{"compound": "FeZr4Te8", "space_group": "C2/m, monoclinic", "method": "ML-r2SCAN meta-GGA", "plasma frequency [eV]": 2.0}
{"compound": "SrMgZn3", "space_group": "P4_2/mmc, tetragonal", "method": "ML-r2SCAN meta-GGA", "plasma frequency [eV]": 5.5}
{"compound": "Sc7Ta3VNi7Pd7Rh7", "space_group": "Amm2, orthorhombic", "method": "ML-r2SCAN meta-GGA", "plasma frequency [eV]": 2.5}
{"compound": "Co5Al3Si2", "space_group": "Cmcm", "method": "ML-r2SCAN meta-GGA", "plasma frequency [eV]": 3.7}
{"compound": "La16VRu2Pt4Rh5", "space_group": "P4/nmm", "method": "ML-r2SCAN meta-GGA", "plasma frequency [eV]": 2.2}
{"compound": "Zr3In3Co22Si2B3", "space_group": "Cmcm, orthorhombic", "method": "ML-r2SCAN meta-GGA", "plasma frequency [eV]": 2.1}
{"compound": "Ti15In4BIrRh2", "space_group": "P3m1, trigonal", "method": "ML-r2SCAN meta-GGA", "plasma frequency [eV]": 1.4}
{"compound": "LaMg9Sc2Pd4", "space_group": "Pmma, orthorhombic", "method": "ML-r2SCAN meta-GGA", "plasma frequency [eV]": 3.1}
{"compound": "La5YMg4", "space_group": "P4/mmm, tetragonal", "method": "ML-r2SCAN meta-GGA", "plasma frequency [eV]": 2.6}
{"compound": "SrY2MgSb", "space_group": "P4/mmm, tetragonal", "method": "ML-r2SCAN meta-GGA", "plasma frequency [eV]": 2.6}
{"compound": "ScZrSn2Zn2", "space_group": "P-3m1, trigonal", "method": "ML-r2SCAN meta-GGA", "plasma frequency [eV]": 3.6}
{"compound": "Ba2Nb2O5", "space_group": "I4/mmm, tetragonal", "method": "ML-r2SCAN meta-GGA", "plasma frequency [eV]": 3.0}
{"compound": "La2Rh4CuP3", "space_group": "P1, triclinic", "method": "ML-r2SCAN meta-GGA", "plasma frequency [eV]": 2.4}
{"compound": "VNi2Ru2Rh11W5", "space_group": "P4/mmm, tetragonal", "method": "ML-r2SCAN meta-GGA", "plasma frequency [eV]": 4.6}
{"compound": "HfAlPPt4Au4", "space_group": "P31m", "method": "ML-r2SCAN meta-GGA", "plasma frequency [eV]": 4.1}
{"compound": "Ba8RhPtIn2", "space_group": "P2/m", "method": "ML-r2SCAN meta-GGA", "plasma frequency [eV]": 1.7}
{"compound": "Zr3Zn2Sn2", "space_group": "C2/m, monoclinic", "method": "ML-r2SCAN meta-GGA", "plasma frequency [eV]": 2.8}
{"compound": "W5Cu", "space_group": "Cmmm", "method": "ML-r2SCAN meta-GGA", "plasma frequency [eV]": 4.7}
{"compound": "Hf6ZnSc3", "space_group": "P2_1/m, monoclinic", "method": "ML-r2SCAN meta-GGA", "plasma frequency [eV]": 2.0}
{"compound": "Cs2AlBiSbPb", "space_group": "P4mm, tetragonal", "method": "ML-r2SCAN meta-GGA", "plasma frequency [eV]": 3.1}
{"compound": "LaTa4N6", "space_group": "Cmcm, orthorhombic", "method": "ML-r2SCAN meta-GGA", "plasma frequency [eV]": 3.0}
{"compound": "Zr6GaSi", "space_group": "Pca2_1, orthorhombic", "method": "ML-r2SCAN meta-GGA", "plasma frequency [eV]": 2.5}
{"compound": "Cu3Ag5SnAu3", "space_group": "Fm-3m", "method": "ML-r2SCAN meta-GGA", "plasma frequency [eV]": 6.7}
{"compound": "Zr6OAu", "space_group": "I4/mmm", "method": "ML-r2SCAN meta-GGA", "plasma frequency [eV]": 3.0}